Estimates, from a fitted model

compound | ML-estimated thermal conductivity [W/(cm K)]
Ni3La7BrO13 (No. 29) is 0.023
NaLaGe2O6 is 0.022
CsBiTe2 is 0.0057
TbI2F is 0.015
Ni8Sn3Ge is 0.22
LuSb0.08Ge1.92 is 0.12
La0.08Y0.92NiSb is 0.021
NiSbTi0.2Yb0.8 is 0.026
TiSbRh is 0.14
Ag2SeS3 is 0.0051
NbSn3S8 is 0.018
Li6ZnCl7.94H0.06 is 0.012
Si0.1Ge0.9O2 is 0.08
Y0.25Gd0.75Si1.67 is 0.11
Sr3Mn2O7 is 0.024
Cs4Ag5SbSe7 is 0.0023
ZnP is 0.031
KTbSiS4 is 0.014
Nb0.9W0.1Se2 is 0.038
NaAlS2 is 0.032
Mg2Ge0.54Sn0.46 is 0.039
Er3ZrSb5 is 0.09
ZnSnAs1.95N0.05 is 0.039
Rh3Te4Zr3 is 0.037
ZnSiSb2 is 0.13
Ag2Al2SiS6 is 0.0065
Al0.06Ga0.94N (P63mc) is 0.41
Ca2AlAgSe4 (No. 121) is 0.008
Sr3P3BrO10 is 0.015
BaFe2Hg2O6 is 0.021
ScSBrCl is 0.025